amorphous Si73Al18Li9 oxide / ML-r²SCAN with HSE06's shift (remark: a learned potential made the glass; this method failed a lab check) / estimated optical gap E$_{opt}$ from Tauc extrapolation: 7.01 eV
cadmium (0001) on a calcium zirconate (001) substrate / ML-r²SCAN+rVV10 with HSE06 band edges / φ$_{Bn}$: 1.79 eV